Machine-learning estimates, not calculations

compound; method; work of separation [J/m²]
Si₂N₂O(010)/Ca₂Si(100); ML-predicted r2SCAN+rVV10; 2.54
Cmcm FeAl6(100) on Im-3m Cs(110); ML-predicted r2SCAN+rVV10; 0.83